Learned estimates of DFT results for materials that may not exist.

## Bi(BF4)3 (space group P63/m)
ML-HSE06 hybrid DFT results
high-frequency relative permittivity: 2.1

## Sc2SiSe5 (space group Fddd)
ML-HSE06 hybrid DFT results
high-frequency relative permittivity: 6.7

## Cu8Ga7AsO16 (space group P-1)
ML-r2SCAN meta-GGA results
high-frequency relative permittivity: 5.7

## AlMo2O6F3 (space group P3m1)
ML-HSE06 hybrid DFT results
high-frequency relative permittivity: 2.9

## scandium manganese cobalt oxide (Sc3Mn3Co2O12) (space group P1)
ML-HSE06 hybrid DFT results
high-frequency relative permittivity: 5.3

## CuCd2F8·2H2O (space group C2/c)
ML-r2SCAN+U and HSE06 results
high-frequency relative permittivity: 2.3

## Ti2IBr2Cl (space group Pmn21)
ML-HSE06 hybrid DFT results
high-frequency relative permittivity: 3.8

## Rb2Dy3HgSb3Pt4 (space group F-43m)
ML-r2SCAN meta-GGA results
electronic part of the relative permittivity at the r²SCAN level: 16